However they are worded, all statements below give machine-learned estimates of the named method's results, not calculations or measurements. Some random noise has been added.

The ML-predicted HSE06 functional places the pairwise binding energy for the nearest-neighbour pair of O substituting for Ge and substitutional Ca in germanium (remark: all defects neutral) at 3.0 eV.
Question: For a pair of adjacent defects in SiGe comprising N occupying one Si site and an extra Cu atom between lattice sites, what is the pair binding energy (neutral charge states, negative if unbound) in ML-predicted HSE06? Answer: 1.5 eV.
The segregation energy per dopant atom for ScAs (rock salt) on Ge(001) with a single H interstitial at the interface (remark: an idealized interface), according to ML-predicted r2SCAN, is about -1.3 eV.
Within ML-predicted r2SCAN+rVV10, the relaxed work of separation for the Tl(0001)/Si2N2O(110) (sinoite structure) boundary decorated with S at 1.30 monolayer coverage (remark: this method failed its lab check) comes to 0.9 J/m2.
The value we adopt for the ML-predicted HSE06 neutral-pair binding energy of C substituting for Zn and a vacancy left by a missing Zn atom side by side in ZnTe (F-43m) is about 2.0 eV.
Method: ML-predicted r2SCAN+rVV10; property: relaxed work of adhesion; structure: an overlayer of Sn(100) on caesium chloride-type RuSi(110) with Si impurities at 7.0e14 cm⁻² at the buried interface (remark: this method has passed no lab check, and failed one on pairs that react); value: 1.4 J/m2.
ML-predicted HSE06 pair dissociation energy (energy needed to split the neutral pair into isolated neutral defects) for an extra Cu atom between lattice sites next to one S atom in an interstitial position in zinc-blende ZnS: 2.3 eV.
